Estimates for ideal, clean interfaces

## hexagonal ZrB₂(0001)/β-PbF₂(111) interface
surrogate r2SCAN+rVV10 results
remark: this method failed a lab check: work of separation
interface separation energy: 2.28 J m⁻²

## Pnma Nb2C(100) on Pnma Ca2Ge(001)
surrogate r2SCAN+rVV10 results
remark: this method failed a lab check: work of separation
interface separation energy: 2.04 J m⁻²

## P63/mmc Hf2S(0001) on P63/mmc Cr2AlC(0001)
surrogate r2SCAN+rVV10 results
interface separation energy: 4.75 J m⁻²

## P63mc CdS(11-20) on P-421m BaS3(100)
surrogate r2SCAN+rVV10 results
interface separation energy: 0.38 J m⁻²

## Pm-3m TiTc(111) on Im-3m Mo(110)
surrogate r2SCAN+rVV10 results
interface separation energy: 4.96 J m⁻²

## hexagonal Ti(101̄0)/bcc Cr(100) interface
surrogate r2SCAN+rVV10 results
interface separation energy: 3.61 J m⁻²

## Ba(110) on CaMoO4(112) (scheelite structure)
surrogate r2SCAN+rVV10 results
remark: this method failed a lab check: a work of adhesion's change between two substrates
work of interfacial separation per unit area: 1.29 J m⁻²

## Pt(001) on ZrSi(210) (FeB structure)
surrogate r2SCAN+rVV10 results
remark: this method has passed no lab check, and failed one on pairs that react
work of interfacial separation per unit area: 4.53 J m⁻²

## trigonal Sc₂C(0001)/B2 ErMg(111) interface
surrogate r2SCAN+rVV10 results
interface separation energy: 2.15 J m⁻²

## L21 Co₂FeAl(111)/α-Th(111) interface
surrogate r2SCAN+rVV10 results
interface separation energy: 4.25 J m⁻²

## X2 oxyorthosilicate-structured Y₂SiO₅(001) covered by CuZn(110)
surrogate r2SCAN+rVV10 results
remark: this method failed a lab check: a work of adhesion's change between two substrates
work of interfacial separation per unit area: 0.87 J m⁻²

## tetragonal Hf₃Si₂(100)/orthorhombic V₆Si₅(010) interface
surrogate r2SCAN+rVV10 results
interface separation energy: 4.01 J m⁻²

## cubic YMg(100)/fluorite-type DyH₂(111) interface
surrogate r2SCAN+rVV10 results
interface separation energy: 1.49 J m⁻²

## Fm-3m Ni(111) on Fd-3m C(111)
surrogate r2SCAN+rVV10 results
remark: this method failed a lab check: work of separation
interface separation energy: 5.24 J m⁻²

## bcc Mo(110)/β-Ba₂TiO₄(010) interface
surrogate r2SCAN+rVV10 results
remark: this method failed a lab check: work of separation
interface separation energy: 0.74 J m⁻²

## cubic Laves phase YNi₂(110)/tetragonal Mo₅Si₃(110) interface
surrogate r2SCAN+rVV10 results
interface separation energy: 4.41 J m⁻²